{"formula": "Al8ZnCu3C8", "sg": "I-42d", "xc": "ML-HSE06", "estimated band-gap energy [eV]": 0.00}
{"formula": "LaTlGeSe4", "sg": "P21", "xc": "ML-HSE06", "estimated band-gap energy [eV]": 2.17}
{"formula": "Cs6Ag2P5", "sg": "P-3", "xc": "ML-HSE06", "estimated band-gap energy [eV]": 0.29}
{"formula": "CaMgAg4Sb4", "sg": "Pmmm", "xc": "ML-HSE06", "estimated band-gap energy [eV]": 0.00}
{"formula": "LiAlSi2N4", "sg": "Pmn21", "xc": "ML-HSE06", "estimated band-gap energy [eV]": 5.94}
{"formula": "Ca2MgSe3", "sg": "C2/m", "xc": "ML-HSE06", "estimated band-gap energy [eV]": 3.13}
{"formula": "Y18Sc6Al9Bi3C8", "sg": "I4/mmm", "xc": "ML-HSE06", "estimated band-gap energy [eV]": 0.00}
{"formula": "Gd3ZrO5P", "sg": "Cmc21", "xc": "ML-HSE06", "estimated band-gap energy [eV]": 2.11}
{"formula": "Ca2IrO4", "sg": "Pbam", "xc": "ML-HSE06", "estimated band-gap energy [eV]": 1.48}
{"formula": "NbCuZn", "sg": "I4mm", "xc": "ML-HSE06", "estimated band-gap energy [eV]": 0.00}
{"formula": "(SrH4)2Mn3(P2O7)2·2H2O", "sg": "P21/c", "xc": "ML-HSE06", "estimated band-gap energy [eV]": 5.45}
{"formula": "Pb14H15Br3OS", "sg": "P21", "xc": "ML-HSE06", "estimated band-gap energy [eV]": 1.34}